Estimates for ideal, clean interfaces

| Crystal | Method | Remark | Ideal work of separation (W_sep) [J/m^2] |
|---|---|---|---|
| MAX-phase Ti2GaN(0001)/γ′-Cu3Al(001) | ML-r²SCAN+rVV10 | - | 4.12 |
| orthorhombic ScGe(010)/hexagonal Zr5Si3(10-10) | ML-r²SCAN+rVV10 | - | 2.68 |
| AlB2-type YSi2(10-11)/tetragonal MoO2(100) | ML-r²SCAN+rVV10 | - | 1.46 |
| trigonal ZrTe2(0001)/rhombohedral Ba2BiSbO6(10-11) | ML-r²SCAN+rVV10 | this method failed a lab check: work of separation | 0.34 |
| tetragonal Nb3B2(111)/tetragonal Nb3Si2(100) | ML-r²SCAN+rVV10 | - | 4.49 |
| TaN(10-10) [P-62m]/loellingite FeAs2(001) | ML-r²SCAN+rVV10 | this method failed a lab check: work of separation | 3.46 |
| γ′-Cu3Al(001)/α-SeO2(100) | ML-r²SCAN+rVV10 | this method failed a lab check: work of separation | 0.83 |
| trigonal Ni2In3(01-11)/hexagonal Nb3S4(11-20) | ML-r²SCAN+rVV10 | - | 1.09 |